Estimates for ideal, clean interfaces

{"compound": "Fm-3m Cu(110) on I-42d AgInSe2(103)", "method": "surrogate r2SCAN+rVV10", "remark": "this method failed a lab check: work of separation", "separation work [J/m²]": 1.69}
{"compound": "film of ScRh3(110) on potassium magnesium fluoride (100)", "method": "surrogate r2SCAN+rVV10", "remark": "this method failed a lab check: work of separation", "separation work [J/m²]": 0.95}
{"compound": "P63mc CdBr2(0001) on R-3m RbYS2(0001)", "method": "surrogate r2SCAN+rVV10", "separation work [J/m²]": 0.23}
{"compound": "film of HfIr3(100) on OsAl2(001)", "method": "surrogate r2SCAN+rVV10", "remark": "this method failed a lab check: work of separation", "separation work [J/m²]": 5.04}
{"compound": "film of dicalcium aluminate (010) on K3OI(110)", "method": "surrogate r2SCAN+rVV10", "separation work [J/m²]": 0.87}
{"compound": "film of beryllium sulfide (110) on tetraindium triselenide (010)", "method": "surrogate r2SCAN+rVV10", "separation work [J/m²]": 0.2}
{"compound": "film of LaPt2(110) on iron palladium (001)", "method": "surrogate r2SCAN+rVV10", "separation work [J/m²]": 3.15}
{"compound": "film of tin dioxide (100) on neodymium oxyselenide (01-11)", "method": "surrogate r2SCAN+rVV10", "separation work [J/m²]": 1.14}
{"compound": "film of titanium(10-11) on scandium trialuminide (100)", "method": "surrogate r2SCAN+rVV10", "separation work [J/m²]": 4.03}
{"compound": "film of niobium-tin(110) on cubic cadmium sulfide (110)", "method": "surrogate r2SCAN+rVV10", "remark": "this method failed a lab check: work of separation", "separation work [J/m²]": 2.35}
{"compound": "film of aluminum carbide (0001) on As2SO6(001)", "method": "surrogate r2SCAN+rVV10", "separation work [J/m²]": 0.53}
{"compound": "film of mercuric iodide (001) on strontium selenide (100)", "method": "surrogate r2SCAN+rVV10", "separation work [J/m²]": 0.33}
{"compound": "film of lanthanum scandate (001) on boron arsenide (110)", "method": "surrogate r2SCAN+rVV10", "separation work [J/m²]": 1.56}
{"compound": "film of gold(111) on Cs2PtC2(10-10)", "method": "surrogate r2SCAN+rVV10", "remark": "this method failed a lab check: work of separation", "separation work [J/m²]": 0.61}
{"compound": "film of ε-GaSe(0001) on silver aluminum sulfide (110)", "method": "surrogate r2SCAN+rVV10", "separation work [J/m²]": 0.22}
{"compound": "film of zirconium(10-10) on Ti5Si4(001)", "method": "surrogate r2SCAN+rVV10", "separation work [J/m²]": 3.75}
{"compound": "TiO2-terminated barium titanate (001) (cubic perovskite type) covered by tantalum(110)", "method": "surrogate r2SCAN+rVV10", "remark": "this method failed a lab check: a work of adhesion's change between two substrates", "ideal work of separation (W_sep) [J/m²]": 3.13}
{"compound": "film of titanium disilicide (010) [Fddd] on yttrium tantalate (001)", "method": "surrogate r2SCAN+rVV10", "remark": "this method failed a lab check: work of separation", "separation work [J/m²]": 1.08}
{"compound": "film of BaNbO3(100) on copper(111)", "method": "surrogate r2SCAN+rVV10", "separation work [J/m²]": 1.44}
{"compound": "film of yttrium phosphide (100) on indium phosphide (100)", "method": "surrogate r2SCAN+rVV10", "remark": "this method failed a lab check: work of separation", "separation work [J/m²]": 1.32}
{"compound": "film of tantalum triselenide (10-2) on Pt3Te4(0001)", "method": "surrogate r2SCAN+rVV10", "separation work [J/m²]": 0.3}
{"compound": "film of thorium monoselenide (100) on cadmium(10-11)", "method": "surrogate r2SCAN+rVV10", "separation work [J/m²]": 1.41}
{"compound": "film of iron monosilicide (110) on boron subarsenide (0001)", "method": "surrogate r2SCAN+rVV10", "separation work [J/m²]": 2.93}
{"compound": "film of nickel arsenide (10-11) on zirconium(0001)", "method": "surrogate r2SCAN+rVV10", "separation work [J/m²]": 3.97}